{"formula": "BaCuGa3", "sg": "Cmcm", "xc": "ML-r²SCAN", "predicted VBM–CBM gap [eV]": 0.00}
{"formula": "NaPdNi", "sg": "P6/mmm", "xc": "ML-r²SCAN", "predicted VBM–CBM gap [eV]": 0.00}
{"formula": "Li2Ag4Mn", "sg": "R3", "xc": "ML-r²SCAN", "predicted VBM–CBM gap [eV]": 0.00}
{"formula": "LuGdO3", "sg": "I4/mcm", "xc": "ML-r²SCAN", "predicted VBM–CBM gap [eV]": 3.43}